| crystal | space group | method | G [GPa] |
|---|---|---|---|
| Al6 Ge1 Rh1 | R-3m, rhombohedral | ML-DFT-r2SCAN | 38.8 |
| Ag4Ge | I4/m | ML-DFT-r2SCAN | 21.8 |